Estimates from a network trained on simulations.

With ML-r2SCAN+U+rVV10, we obtain for CuNp$_{2}$O$_{6}$(100) in Cmmm a surface formation energy of 0.8 J/m^2.